README: all listed values are machine-learned estimates of what the stated method would give and should not be cited as calculations or measurements. Some random noise has been added.

If estimated r2SCAN is used for substitutional Ga on the Si site in the interfacial region of WSi2/Si(001) (remark: an idealized interface), the resulting interfacial segregation energy is about -0.6 eV.
Property: minimum segregation energy (interface minus semiconductor interior, at the most favourable site); system: substitutional N at the buried interface of amorphous HfO2-covered Si(001) (remark: an idealized interface; a learned potential made the glass); estimated r2SCAN value: -1.62 eV.
Q: What is the estimated r2SCAN interfacial dopant segregation energy for substitutional As on the Si site at the interface that Si(110) forms with CuAl (remark: an idealized interface)? A: about -1.1 eV.
For a single Sc interstitial at the junction of SrSi and Si(110) (remark: an idealized interface), the best-site segregation energy (interface minus semiconductor interior) at the estimated r2SCAN level of theory is -1.24 eV.
If you need the segregation energy per atom (most stable interface position minus a position inside the semiconductor) for Zn at an interstitial site at the ZrGe/Si(111) interface (remark: an idealized interface), estimated r2SCAN gives -1.93 eV.
Our estimated r2SCAN estimate of the segregation energy per dopant atom for interstitial vanadium at the boundary between Si(110) and a film of HfRu (relaxed from COD 1538250) (remark: an idealized interface) is about -2.91 eV.
The segregation energy per dopant atom obtained with estimated r2SCAN for Zr5Ge3 (Mn5Si3 type) on Si(110) with one Na atom in an interstitial position at the interface (remark: an idealized interface) is -1.54 eV.
The estimated r2SCAN result for the interface segregation energy (lowest-energy interface site minus semiconductor bulk site) of the Cr3Si (A15)/SiGe(001) heterointerface hosting S on a host lattice site (remark: an idealized interface) is -2.14 eV.
Question: For interstitial Pt at the interface of Ni2Si on Ge(110) (remark: an idealized interface), what is the interface segregation energy (referenced to the dopant inside the semiconductor, negative if the best interface site attracts it) in estimated r2SCAN? Answer: -1.64 eV.
The estimated r2SCAN solute segregation energy (energy with the dopant at its preferred interface site less that with it in the semiconductor) for one Zn atom in an interstitial position at the SiGe(001) face beneath a layer of amorphous Ti0.8Si0.2O2 (remark: an idealized interface; a learned potential made the glass) is about -2.5 eV.
Q: What is the estimated r2SCAN energy of segregation (dopant at the optimal interface site minus dopant in the semiconductor) for one Ru atom in an interstitial position where Na (bcc) meets Si(110) (remark: an idealized interface)? A: about -1.9 eV.
Next is a single S atom replacing Si where Mo3P meets Si(111) (remark: an idealized interface), where estimated r2SCAN puts the best-site segregation energy (interface minus semiconductor interior) at -2.32 eV.
The estimated r2SCAN number for the segregation energy of Zr at an interstitial site at the interface between Pd5In3 (relaxed from COD 1539292) and Si(111) (remark: an idealized interface) is -2.3 eV.
